compound, symmetry, theory, elastic shear modulus [GPa]
ordered Sr0.4Ca0.6N, #166, ML-r²SCAN+rVV10, 39